Properties predicted by machine learning for real and hypothetical materials (not simulated directly).

1. cubic MgCoRuGa (space group F-43m): ML-r²SCAN reflectivity (650 nm) 60.2 %
2. cubic Ca3Ni11 (space group Pm-3): ML-r²SCAN reflectivity (650 nm) 61.5 %
3. trigonal Y12Al8VGa12Ir4 (space group P3m1): ML-r²SCAN reflectivity (650 nm) 53.6 %
4. monoclinic KLaY2Mg17Cu4 (space group P2): ML-r²SCAN reflectivity (650 nm) 70.8 %
5. tetragonal Ca2YRh4Te3 (space group P-4m2): ML-r²SCAN reflectivity (650 nm) 43.8 %
6. cubic Ru2ZnSn (space group Fm-3m): ML-r²SCAN reflectivity (650 nm) 34.2 %
7. CaLaAg2Co2 (space group P-3m1): ML-r²SCAN reflectivity (650 nm) 57.2 %
8. tetragonal Nb5Mo4Pt (space group P4/mmm): ML-r²SCAN reflectivity (650 nm) 65.4 %
9. HfFe2Mo (space group P4/mmm): ML-r²SCAN reflectivity (650 nm) 57.9 %
10. orthorhombic ZrTa10Ni2W6 (space group Immm): ML-r²SCAN reflectivity (650 nm) 60.0 %
11. Zr2NbRh (space group P4/mmm): ML-r²SCAN reflectivity (650 nm) 63.3 %
12. orthorhombic BaSr5Au6 (space group Cmmm): ML-r²SCAN reflectivity (650 nm) 57.0 %
13. tetragonal YTe3 (space group I4/mmm): ML-r2SCAN+rVV10 reflectivity (650 nm) 62.6 %
14. trigonal Cu5Mg2Ga2 (space group P3m1): ML-r²SCAN reflectivity (650 nm) 62.4 %
15. hexagonal Mg2RhGe (space group P6_3/mmc): ML-r²SCAN reflectivity (650 nm) 55.5 %
16. orthorhombic Hf2Nb9Tc (space group Pmm2): ML-r²SCAN reflectivity (650 nm) 62.7 %
17. monoclinic Sc2Cu7Au3 (space group P2/m): ML-r²SCAN reflectivity (650 nm) 60.4 %
18. tetragonal NdMgNi (space group P4/nmm): ML-r²SCAN reflectivity (650 nm) 59.6 %
19. rhombohedral HfNi2Ir (space group R-3m): ML-r²SCAN reflectivity (650 nm) 56.2 %
20. monoclinic CaZn3Ge2 (space group C2/m): ML-r²SCAN reflectivity (650 nm) 55.3 %
21. Mg5HfPt6 (space group Cmmm): ML-r²SCAN reflectivity (650 nm) 64.0 %
22. UNi3B2 (space group P6/mmm): ML-r²SCAN reflectivity (650 nm) 57.4 %
23. Mo6AlGe (space group P-4m2): ML-r²SCAN reflectivity (650 nm) 58.9 %
24. orthorhombic Eu3TaSb3O (space group Pnma): ML-r2SCAN+rVV10 reflectivity (650 nm) 33.4 %